# A fitted model's guesses (not first-principles results)

crystal; symmetry; method; result
Mg1 Mn6 Sn6; R3m; ML-r²SCAN; plasma frequency 2.76 eV
La4 N1 Sb1 Sn1; Cm; ML-r2SCAN+rVV10; plasma frequency 1.67 eV
Cl12 Na5 V3; P-62m; ML-r2SCAN+U; plasma frequency 0.36 eV
Ca4 Y1 Zn1; P4/mmm; ML-r²SCAN; plasma frequency 2.83 eV
As4 Ca1 Hf1 Y2; P2/m; ML-r²SCAN; plasma frequency 1.94 eV
Y7SnN7; P4/mmm; ML-r²SCAN; plasma frequency 3.23 eV
C1 In1 Ta3; Cmcm; ML-r²SCAN; plasma frequency 3.28 eV
Al13 Mo2; P-1; ML-r²SCAN; plasma frequency 3.27 eV
Pr7HoP16Pd12; C222; ML-r²SCAN; plasma frequency 2.82 eV
Mg2Cu5B2As; P4/mbm; ML-r²SCAN; plasma frequency 4.47 eV
AlPt2S6; C2/m; ML-r2SCAN+rVV10; plasma frequency 1.84 eV
Ba4 Cu1 Ni1 Pt2; P-6m2; ML-r2SCAN+rVV10; plasma frequency 2.30 eV
Ag4 Al2 Ba3; C2/m; ML-r²SCAN; plasma frequency 2.81 eV
NiZr3Te6; P-31m; ML-r²SCAN; plasma frequency 2.10 eV
Mn4 Pt15 Ti1; P4/mmm; ML-r²SCAN; plasma frequency 4.34 eV
Y6La2N; Fm-3m; ML-r²SCAN; plasma frequency 2.05 eV
Sr2CrSb6Mo; Cm; ML-r2SCAN+rVV10; plasma frequency 2.39 eV
B2 Cu1 Se4; I-4; ML-r²SCAN; plasma energy in r2SCAN 2.46 eV
P1 Sc4 Ti1; P4/mmm; ML-r²SCAN; plasma frequency 1.86 eV
CaLaTiMn3Ir4; C2/m; ML-r²SCAN; plasma frequency 2.11 eV
ScHf4S8; R-3; ML-r²SCAN; plasma frequency 3.38 eV
Bi1 Er1 Ge2; Cmcm; ML-r²SCAN; plasma frequency 4.79 eV
Ag3 Au18 Ge4 In2; P31m; ML-r²SCAN; plasma frequency 4.67 eV
Hf2Rh3In; P4/mmm; ML-r²SCAN; plasma frequency 4.26 eV
Ca4 Ti1; I4/mmm; ML-r²SCAN; plasma frequency 2.44 eV
Cr1 Sc4 Zn5; P4/mmm; ML-r²SCAN; plasma frequency 3.45 eV
Pt5Sn4Ga; P1; ML-r²SCAN; plasma frequency 4.21 eV
Ba2 In1 O6 Zr1; Fm-3m; ML-r²SCAN; plasma frequency 1.89 eV
Y3Ba2Zn3; Immm; ML-r²SCAN; plasma frequency 2.75 eV
CoNi2Ir; P4/mmm; ML-r²SCAN; plasma frequency 6.11 eV
Y23Ir20; R-3m; ML-r²SCAN; plasma frequency 3.35 eV
Ni2VGa; Fm-3m; ML-r2SCAN, from the Fermi surface; mean plasma frequency 3.47 eV